Surrogate-model predictions

1. zincite (ZnO), P-on-Zn substitution complexed with a Mn-on-Zn substitution: ML-HSE06 binding energy of the complex (energy cost of separating the pair) for Mn_Zn[0] + P_Zn[+] → (Mn_Zn–P_Zn)[+] 0.35 eV